Estimates, from a fitted model

Columns: ML-estimated band gap [electron-volts]; ML-estimated elastic modulus [GPa]; ML-estimated highest phonon frequency [cm⁻¹]; ML-estimated ion-clamped dielectric constant
Ho0.1Er0.9VO4 | 3.72 142 892 4.0
Cu2.98Zn0.02NO0.396 | 1.63 72 703 8
CsPb0.1Sn0.9I3 | 1.27 19.4 97.6 7.1
Al3NaAs2Se2 | 2.38 54 410 6.2
Ca3Bi1.06S0.1455N0.8245O0.05 | 0.98 103 347 9
Cs3Sb0.1Bi1.9Cl9 [P321, #150] | 3.05 18.0 295 3.5
Ag4O0.82Se0.18S | 1.00 36.9 467 7.8
Cd0.85Zn0.15Te | 1.61 40.8 172 7.2
V1.2CuP2.8O11 | 2.41 91 1279 3.3
LiSrP | 2.10 85 389 7.2
CuC2Cl4 | 2.79 12.6 1156 3.2
Sr3Ge4C2Br2O12 | 4.69 74 1303 3.1
Ga3SiAg3Se7.52S0.48 | 2.20 49.1 451 6.6
BiKLi2F6 | 4.91 60 499 2.5
CaClO | 4.74 41.7 771 2.8
Ir2Se2O9 | 2.04 82 915 5.0